{"compound": "TiPb on top of amorphous Al2O3", "method": "ML-r²SCAN", "remark": "a learned potential made the glass", "ideal work of separation with unrelaxed surfaces [J m⁻²]": 0.6}
{"compound": "crystalline MoW on amorphous HfSiO4", "method": "ML-r²SCAN", "remark": "a learned potential made the glass", "ideal work of separation with unrelaxed surfaces [J m⁻²]": 1.7}
{"compound": "crystalline VW on top of amorphous Al2O3, interfacial oxygen 2 nm⁻²", "method": "ML-r²SCAN", "remark": "a learned potential made the glass", "ideal work of separation with unrelaxed surfaces [J m⁻²]": 2.5}
{"compound": "largely disordered ScV on top of amorphous HfSiO4, interfacial oxygen 7 nm⁻²", "method": "ML-r²SCAN", "remark": "a learned potential made the glass", "ideal work of separation with unrelaxed surfaces [J m⁻²]": 2.5}
{"compound": "GaPb on amorphous HfO2", "method": "ML-r²SCAN", "remark": "a learned potential made the glass", "ideal work of separation with unrelaxed surfaces [J m⁻²]": 0.3}
{"compound": "BeZr on amorphous SiO2", "method": "ML-r²SCAN", "remark": "a learned potential made the glass", "ideal work of separation with unrelaxed surfaces [J m⁻²]": 3.0}
{"compound": "W3Nb on amorphous Al2O3 with 2 O/nm² between them", "method": "ML-r²SCAN", "remark": "a learned potential made the glass", "ideal work of separation with unrelaxed surfaces [J m⁻²]": 2.4}
{"compound": "crystalline NiTc on top of amorphous HfO2, interfacial oxygen 4.5 nm⁻²", "method": "ML-r²SCAN", "remark": "a learned potential made the glass", "ideal work of separation with unrelaxed surfaces [J m⁻²]": 2.5}
{"compound": "BaTl on top of amorphous HfO2, interfacial oxygen 4.5 nm⁻²", "method": "ML-r²SCAN", "remark": "a learned potential made the glass", "ideal work of separation with unrelaxed surfaces [J m⁻²]": 2.8}
{"compound": "crystalline Ti3ZrN4 on top of amorphous ZrO2, interfacial oxygen 2 nm⁻²", "method": "ML-r²SCAN", "remark": "a learned potential made the glass", "ideal work of separation with unrelaxed surfaces [J m⁻²]": 3.7}
{"compound": "Pt3Zr on top of amorphous ZrO2, interfacial oxygen 2 nm⁻²", "method": "ML-r²SCAN", "remark": "a learned potential made the glass", "ideal work of separation with unrelaxed surfaces [J m⁻²]": 3.5}
{"compound": "crystalline NbYC2 on amorphous ZrO2 with 4.5 O/nm² between them", "method": "ML-r²SCAN", "remark": "a learned potential made the glass", "ideal work of separation with unrelaxed surfaces [J m⁻²]": 3.8}
{"compound": "crystalline Mo3Zr on top of amorphous Al2O3, interfacial oxygen 4.5 nm⁻²", "method": "ML-r²SCAN", "remark": "a learned potential made the glass", "ideal work of separation with unrelaxed surfaces [J m⁻²]": 2.4}
{"compound": "largely disordered Tc3Tl on top of amorphous ZrO2, interfacial oxygen 7 nm⁻²", "method": "ML-r²SCAN", "remark": "a learned potential made the glass", "ideal work of separation with unrelaxed surfaces [J m⁻²]": 2.4}
{"compound": "Cr3Ru on top of amorphous Al2O3", "method": "ML-r²SCAN", "remark": "a learned potential made the glass", "ideal work of separation with unrelaxed surfaces [J m⁻²]": 2.3}
{"compound": "CaMn on top of amorphous Al2O3", "method": "ML-r²SCAN", "remark": "a learned potential made the glass", "ideal work of separation with unrelaxed surfaces [J m⁻²]": 2.5}
{"compound": "crystalline Sn3NbN4 on top of amorphous HfSiO4, interfacial oxygen 2 nm⁻²", "method": "ML-r²SCAN", "remark": "a learned potential made the glass", "ideal work of separation with unrelaxed surfaces [J m⁻²]": 1.5}
{"compound": "largely disordered Tc3Sr on amorphous Al2O3 with 7 O/nm² between them", "method": "ML-r²SCAN", "remark": "a learned potential made the glass", "ideal work of separation with unrelaxed surfaces [J m⁻²]": 2.6}
{"compound": "CaRu on top of amorphous HfO2, interfacial oxygen 4.5 nm⁻²", "method": "ML-r²SCAN", "remark": "a learned potential made the glass", "ideal work of separation with unrelaxed surfaces [J m⁻²]": 3.0}
{"compound": "largely disordered Zn3Nb on top of amorphous HfSiO4", "method": "ML-r²SCAN", "remark": "a learned potential made the glass", "ideal work of separation with unrelaxed surfaces [J m⁻²]": 1.4}
{"compound": "Re3Pb on top of amorphous HfSiO4", "method": "ML-r²SCAN", "remark": "a learned potential made the glass", "ideal work of separation with unrelaxed surfaces [J m⁻²]": 0.2}
{"compound": "IrSc on top of amorphous Al2O3, interfacial oxygen 4.5 nm⁻²", "method": "ML-r²SCAN", "remark": "a learned potential made the glass", "ideal work of separation with unrelaxed surfaces [J m⁻²]": 3.5}
{"compound": "crystalline TiYC2 on top of amorphous SiO2", "method": "ML-r²SCAN", "remark": "a learned potential made the glass", "ideal work of separation with unrelaxed surfaces [J m⁻²]": 2.8}
{"compound": "WAg on amorphous Al2O3", "method": "ML-r²SCAN", "remark": "a learned potential made the glass", "ideal work of separation with unrelaxed surfaces [J m⁻²]": 0.7}
{"compound": "largely disordered Tc3Sr on top of amorphous HfO2", "method": "ML-r²SCAN", "remark": "a learned potential made the glass", "ideal work of separation with unrelaxed surfaces [J m⁻²]": 3.4}
{"compound": "Co3Sb on top of amorphous HfO2", "method": "ML-r²SCAN", "remark": "a learned potential made the glass", "ideal work of separation with unrelaxed surfaces [J m⁻²]": 0.3}
{"compound": "InMo on top of amorphous ZrO2", "method": "ML-r²SCAN", "remark": "a learned potential made the glass", "ideal work of separation with unrelaxed surfaces [J m⁻²]": 0.7}
{"compound": "largely disordered Si3Hf on top of amorphous Al2O3", "method": "ML-r²SCAN", "remark": "a learned potential made the glass", "ideal work of separation with unrelaxed surfaces [J m⁻²]": 1.8}
{"compound": "CuW on top of amorphous ZrO2", "method": "ML-r²SCAN", "remark": "a learned potential made the glass", "ideal work of separation with unrelaxed surfaces [J m⁻²]": 1.8}
{"compound": "crystalline TaZr on top of amorphous HfSiO4, interfacial oxygen 7 nm⁻²", "method": "ML-r²SCAN", "remark": "a learned potential made the glass", "ideal work of separation with unrelaxed surfaces [J m⁻²]": 1.8}
{"compound": "BiNb on top of amorphous ZrO2, interfacial oxygen 7 nm⁻²", "method": "ML-r²SCAN", "remark": "a learned potential made the glass", "ideal work of separation with unrelaxed surfaces [J m⁻²]": 2.3}
{"compound": "RuSr on top of amorphous Al2O3", "method": "ML-r²SCAN", "remark": "a learned potential made the glass", "ideal work of separation with unrelaxed surfaces [J m⁻²]": 2.0}